Neural-network predictions for possibly hypothetical materials

## Li3Zr3Cu2Sn3Ir in P3m1
ML-r2SCAN results
relative change in magnetic moment per unit volumetric strain, (dM/M)/(dV/V): 1.9

## MnPtSe4 in C2/m
ML-r2SCAN+rVV10 results
relative change in magnetic moment per unit volumetric strain, (dM/M)/(dV/V): 0.3

## Nb4VGe3 in Pnma
ML-r2SCAN results
relative change in magnetic moment per unit volumetric strain, (dM/M)/(dV/V): 7.2

## Ba2Ni(AsO4)2 in P21/c
ML-r2SCAN+U results
relative change in magnetic moment per unit volumetric strain, (dM/M)/(dV/V): 0.0

## RhFeO3 in C2/c
ML-r2SCAN+U results
relative change in magnetic moment per unit volumetric strain, (dM/M)/(dV/V): 0.2

## ZnCoMn2O6 in I4mm
ML-r2SCAN+U results
relative change in magnetic moment per unit volumetric strain, (dM/M)/(dV/V): 0.4

## TiIr2PtSe8 in P4mm
ML-r2SCAN+rVV10 results
relative change in magnetic moment per unit volumetric strain, (dM/M)/(dV/V): 2.4

## BaNiRhZr2 in I-4m2
ML-r2SCAN results
relative change in magnetic moment per unit volumetric strain, (dM/M)/(dV/V): 2.9

## C2H14F2Cr2N2O10S2 in P-1
ML-r2SCAN+U+rVV10 results
relative change in magnetic moment per unit volumetric strain, (dM/M)/(dV/V): 0.0

## PtFeSi2 in P21
ML-r2SCAN results
relative change in magnetic moment per unit volumetric strain, (dM/M)/(dV/V): 3.0

## CaFeIn in Cmmm
ML-r2SCAN results
relative change in magnetic moment per unit volumetric strain, (dM/M)/(dV/V): 0.4

## MnScAlS3 in Cmcm
ML-r2SCAN results
relative change in magnetic moment per unit volumetric strain, (dM/M)/(dV/V): 0.3

## SbGaCr2Te6 in P-1
ML-r2SCAN results
relative change in magnetic moment per unit volumetric strain, (dM/M)/(dV/V): 0.4

## KAg2FeO3 in Pnma
ML-r2SCAN+U results
relative change in magnetic moment per unit volumetric strain, (dM/M)/(dV/V): 0.1

## Zr2Fe3Mo3WAu6 in Amm2
ML-r2SCAN results
relative change in magnetic moment per unit volumetric strain, (dM/M)/(dV/V): 1.3

## La2MnZn2TcW2O12 in I-4
ML-r2SCAN+U results
relative change in magnetic moment per unit volumetric strain, (dM/M)/(dV/V): 0.1

## NaCoAsS4 in P31c
ML-r2SCAN+rVV10 results
relative change in magnetic moment per unit volumetric strain, (dM/M)/(dV/V): 0.2

## Sr4TaMn4MoN8 in P-42m
ML-r2SCAN results
relative change in magnetic moment per unit volumetric strain, (dM/M)/(dV/V): 0.5

## Sb4Ru5Pd in P4/mmm
ML-r2SCAN results
relative change in magnetic moment per unit volumetric strain, (dM/M)/(dV/V): 4.3

## PdMoF5 in C2/c
ML-r2SCAN+U results
relative change in magnetic moment per unit volumetric strain, (dM/M)/(dV/V): 0.0

## ZnMgMnTe3 in Cmcm
ML-r2SCAN results
relative change in magnetic moment per unit volumetric strain, (dM/M)/(dV/V): 0.1

## ZnFeBi2Se3O12 in P3m1
ML-r2SCAN results
relative change in magnetic moment per unit volumetric strain, (dM/M)/(dV/V): 0.0

## Cr4Ti5SiO18 in P-1
ML-r2SCAN+U results
relative change in magnetic moment per unit volumetric strain, (dM/M)/(dV/V): 0.2

## Cd4Tc3MoF24 in P-42m
ML-r2SCAN+U results
relative change in magnetic moment per unit volumetric strain, (dM/M)/(dV/V): 0.0